Estimates from a network trained on simulations for materials that may not exist.

ML-r2SCAN with HSE06 band edges predicts that the point defect Li_Sr in O4 Sn1 Sr2 [#64] (growth conditions giving the lowest defect formation energy) (remark: further charges may be stable) has a formation energy (EF = Eg/2) of 1.04 eV. ML-r2SCAN with HSE06 band edges predicts that the point defect Cl_O in Bi1 O3 Y3 [#12] (growth conditions giving the lowest defect formation energy) (remark: further charges may be stable) has a formation energy (EF = Eg/2) of 1.24 eV. ML-r2SCAN with HSE06 band edges gives the point defect Y_Ba in Ba2 La1 O6 Sb1 [#148] (growth conditions giving the lowest defect formation energy) (remark: further charges may be stable) a formation energy (EF = Eg/2) of 1.62 eV. ML-r2SCAN with HSE06 band edges gives the point defect La_Sc in La1 O6 Sc3 [#206] (growth conditions giving the lowest defect formation energy) (remark: further charges may be stable) a formation energy (EF = Eg/2) of 0.55 eV. ML-r2SCAN with HSE06 band edges gives Mg on Al's site in CaAl4O7 [C2/c] (in the growth that favours it most) (remark: further charges may be stable) a formation energy (EF = Eg/2) of 0.66 eV. ML-r2SCAN with HSE06 band edges gives the point defect Ge_P in Ba1 P10 [#36] (growth conditions giving the lowest defect formation energy) (remark: further charges may be stable) a formation energy (EF = Eg/2) of 0.79 eV. an ML model of the study of a defect (r2SCAN+rVV10, against HSE06's band edges, with one trapped carrier's self-interaction removed) gives the point defect Mg_Cu in Ag1 Cu4 I5 [#82] (remark: further charges may be stable) a defect formation energy (DFE) with EF at the center of the band gap, under defect-favoring growth conditions of 1.38 eV. ML-r2SCAN with HSE06 band edges gives the point defect Zn_Bi in Bi3 O7 Sb1 [#2] (growth conditions giving the lowest defect formation energy) (remark: further charges may be stable) a formation energy (EF = Eg/2) of 0.90 eV. ML-r2SCAN with HSE06 band edges predicts that the point defect Al_Si in Cu2 S3 Si1 [#9] (growth conditions giving the lowest defect formation energy) (remark: further charges may be stable) has a formation energy (EF = Eg/2) of -0.10 eV. ML-r2SCAN+rVV10 with HSE06 band edges gives the point defect Mg_Ga in ordered AgGa0.5Al0.5Te2 [#82] (growth conditions giving the lowest defect formation energy) (remark: further charges may be stable) a formation energy (EF = Eg/2) of 0.06 eV. ML-r2SCAN with HSE06 band edges gives the point defect H_Se in Pd1 Se1 [#135] (growth conditions giving the lowest defect formation energy) (remark: further charges may be stable) a formation energy (EF = Eg/2) of 1.19 eV. ML-r2SCAN+rVV10 with HSE06 band edges predicts that N on Sb's site in Sr5Al2Sb6 [Pnma] (in the growth that favours it most) (remark: further charges may be stable) has a formation energy (EF = Eg/2) of 2.59 eV. ML-r2SCAN+rVV10 with HSE06 band edges predicts that the point defect V_Ni in Ga6 Ni1 S8 [#8] (growth conditions giving the lowest defect formation energy) (remark: further charges may be stable) has a formation energy (EF = Eg/2) of 0.33 eV. ML-r2SCAN with HSE06 band edges predicts that the point defect Er_Hf in ordered Hf0.5Ti0.5O2 [#2] (growth conditions giving the lowest defect formation energy) (remark: further charges may be stable) has a formation energy (EF = Eg/2) of 0.55 eV. ML-r2SCAN+rVV10 with HSE06 band edges predicts that Mg on Al's site in Al4SbAs3 [P-43m] (in the growth that favours it most) (remark: further charges may be stable) has a formation energy (EF = Eg/2) of 0.81 eV. ML-r2SCAN with HSE06 band edges gives the point defect Ho_Sc in In1 O3 Sc1 [#148] (growth conditions giving the lowest defect formation energy) (remark: further charges may be stable) a formation energy (EF = Eg/2) of 0.39 eV. an ML model of the study of a defect (r2SCAN, against HSE06's band edges) predicts that interstitial H in Ba2AlNbO6 [P63mc] (remark: further charges may be stable) has a defect formation energy (DFE) with EF at the center of the band gap, under defect-favoring growth conditions of 0.67 eV. ML-r2SCAN+rVV10 with HSE06 band edges predicts that the point defect Te_S in ordered GeTe0.875S0.125 [#2] (growth conditions giving the lowest defect formation energy) (remark: further charges may be stable) has a formation energy (EF = Eg/2) of -0.04 eV. ML-r2SCAN+rVV10 with HSE06 band edges predicts that O vacancy in Ba5Sb2O2 [Ima2] (in the growth that favours it most) (remark: further charges may be stable) has a formation energy (EF = Eg/2) of 0.13 eV. ML-r2SCAN with HSE06 band edges gives the point defect N_S in F1 Hf1 K1 S2 [#11] (growth conditions giving the lowest defect formation energy) (remark: further charges may be stable) a formation energy (EF = Eg/2) of 1.33 eV. ML-r2SCAN+rVV10 with HSE06 band edges predicts that the point defect Cl_S in S3 Sb2 [#2] (growth conditions giving the lowest defect formation energy) (remark: further charges may be stable) has a formation energy (EF = Eg/2) of 0.67 eV. ML-r2SCAN with HSE06 band edges gives the point defect Ga_i in Cu1 Ga3 O6 [#53] (growth conditions giving the lowest defect formation energy) (remark: further charges may be stable) a formation energy (EF = Eg/2) of 2.40 eV. an ML model of the study of a defect (r2SCAN, against HSE06's band edges) gives the point defect Ga_C in C10H10Cl3MnN2O [#2] (remark: further charges may be stable) a defect formation energy (DFE) with EF at the center of the band gap, under defect-favoring growth conditions of 3.46 eV. ML-r2SCAN with HSE06 band edges predicts that O vacancy in YCl3·6H2O [P2/c] (in the growth that favours it most) (remark: further charges may be stable) has a formation energy (EF = Eg/2) of 1.61 eV. ML-r2SCAN with HSE06 band edges gives the point defect Co_Mg in Mg3 O6 W1 [#148] (growth conditions giving the lowest defect formation energy) (remark: further charges may be stable) a formation energy (EF = Eg/2) of 0.16 eV. ML-r2SCAN with HSE06 band edges gives the point defect W_Sb in Ir3 Mg1 Sb3 Ta2 [#9] (growth conditions giving the lowest defect formation energy) (remark: further charges may be stable) a formation energy (EF = Eg/2) of 2.68 eV. ML-r2SCAN+rVV10 with HSE06 band edges gives the point defect C_O in O5 P2 [#62] (growth conditions giving the lowest defect formation energy) (remark: further charges may be stable) a formation energy (EF = Eg/2) of 3.91 eV. ML-r2SCAN with HSE06 band edges predicts that Br on Se's site in LaCuSe2 [P21/c] (in the growth that favours it most) (remark: further charges may be stable) has a formation energy (EF = Eg/2) of 0.85 eV. ML-r2SCAN with HSE06 band edges predicts that Ho on Cu's site in BaCu2SnS4 [P3121] (in the growth that favours it most) (remark: further charges may be stable) has a formation energy (EF = Eg/2) of 2.47 eV. an ML model of the study of a defect (r2SCAN, against HSE06's band edges) predicts that the point defect H_i in ordered Hf0.25Zr0.75O2 [#1] (remark: further charges may be stable) has a defect formation energy (DFE) with EF at the center of the band gap, under defect-favoring growth conditions of 0.96 eV. an ML model of the study of a defect (r2SCAN, against HSE06's band edges) predicts that the point defect H_i in Cs8 In10 Zn1 [#126] (remark: further charges may be stable) has a defect formation energy (DFE) with EF at the center of the band gap, under defect-favoring growth conditions of 0.69 eV. ML-r2SCAN with HSE06 band edges predicts that the point defect V_S in Ga2 S3 [#122] (growth conditions giving the lowest defect formation energy) (remark: further charges may be stable) has a formation energy (EF = Eg/2) of 1.21 eV.